Na₂HgSiSe₃S (space group Cm) was studied in ML-r2SCAN+SOC, where its conduction spin splitting equals 0.0 meV.
Within ML-r2SCAN+SOC, In₂AsSe₄ (space group P4/nnc) is found to have a conduction spin splitting of 0.0 meV.
NaAg₂AsO₄ (space group I4̄2m) was studied in ML-r2SCAN+SOC, where its conduction spin splitting equals 0.0 meV.
KTl₂ScCl₆ (space group R3̄) was studied in ML-r2SCAN+SOC, where its conduction spin splitting equals 0.0 meV.